Surrogate-model predictions

## alpha-alumina (#167), Cd-Li pair (Cd_Al–Li_Al)
ML-HSE06 results
pair binding energy for (Cd_Al-Li_Al)²⁺ from Cd_Al⁺ + Li_Al⁺ (energy released on pairing): 0.32 eV

## baddeleyite-type hafnium oxide, Mn-W pair (Mn_Hf–W_Hf)
estimated HSE06 results
pair binding energy for E_F at the CBM (energy released on pairing): -0.76 eV

## 4H-silicon carbide, Si-site vanadium paired with C-site W
surrogate HSE06 results
pair binding energy for (vanadium_Si-W_C)⁰ from vanadium_Si⁻ + W_C⁺ (energy released on pairing): 1.75 eV

## α-quartz SiO2 (P3221), interstitial H next to interstitial vanadium (V, which isn't a vacancy)
ML-HSE06 results
pair binding energy for E_F at midgap (energy released on pairing): 0.98 eV

## AlN (aluminum nitride), Fe-Mn pair (Fe_Al–Mn_Al)
ML-estimated HSE06 results
pair binding energy for neutral defects (energy released on pairing): 0.23 eV

## ordered Hf0.5Zr0.5O2 (#7), Ga-O pair (Ga_Zr–O_i), ordered alloy
ML-HSE06 results
pair binding energy for E_F at the CBM (energy released on pairing): 0.01 eV

## β-gallium oxide, Mo-Ti pair (Mo_Ga–Ti_Ga)
ML-estimated HSE06 results
pair binding energy for (Mo_Ga-Ti_Ga)⁴⁺ from Mo_Ga³⁺ + Ti_Ga⁺ (energy released on pairing): -1 eV

## Si (silicon), Ag-Pt pair (Ag_Si–Pt_Si)
ML-HSE06 results
pair binding energy for (Ag_Si-Pt_Si)⁻ from Ag_Si⁻ + Pt_Si⁰ (energy released on pairing): 1.72 eV